{"formula": "glassy Ga11Si16Te73", "xc": "ML-DFT-HSE06", "remark": "a learned potential made the glass", "estimated gap without tail states [eV]": 1.48}
{"formula": "glassy Ge15S9Se76", "xc": "ML-r2SCAN+rVV10", "remark": "a learned potential made the glass", "density [g/cm³]": 4.00}
{"formula": "NaSc(HPO4)2", "sg": "Cc", "case": "(011) slab", "xc": "ML-DFT-r2SCAN", "surface energy [J/m2]": 0.67}
{"formula": "Cs2WSe4", "sg": "Pnma", "case": "(001) slab", "xc": "ML-r2SCAN+rVV10", "ionization potential [eV]": 4.81}
{"formula": "H-terminated diamond(100) covered by SrSi", "xc": "ML-DFT-r2SCAN", "interface energy [J/m²]": 0.70}
{"formula": "yttrium chromate(VI) (Y2Cr3O12)", "sg": "Pba2", "xc": "ML-r2SCAN+U", "estimated band gap [eV]": 2.61}
{"formula": "film of CrB-type TaB(001) on α-Mg3Sb2(0001)", "xc": "ML-r2SCAN+rVV10", "remark": "this method failed a lab check", "work of separation [J/m²]": 2.29}
{"formula": "OsTa/a-SiO2", "xc": "ML-DFT-r2SCAN", "remark": "a learned potential made the glass", "unrelaxed work of separation [J/m²]": 2.10}
{"formula": "glassy Al0.48Si0.36Ge0.16OxNy (N/(N+O) = 0.5)", "xc": "ML-r2SCAN+rVV10", "remark": "a learned potential made the glass", "density [g/cm³]": 3.32}
{"formula": "L10 NbIr(100)/orthorhombic AlInN2(010) [wurtzite (10-10)] interface", "xc": "ML-r2SCAN+rVV10 with HSE06 band edges", "remark": "this method failed a lab check", "electron barrier [eV]": 0.42}
{"formula": "La2MnPt3Ga4", "sg": "P1", "xc": "ML-DFT-r2SCAN", "shear modulus [GPa]": 27.6}
{"formula": "glassy SiO2-GeO2-Al2O3-ZrO2 (29.2 mol% GeO2, 20.2 mol% ZrO2 and 12.4 mol% Al2O3, balance SiO2)", "xc": "ML-r2SCAN+rVV10", "remark": "a learned potential made the glass", "Young's modulus [GPa]": 76}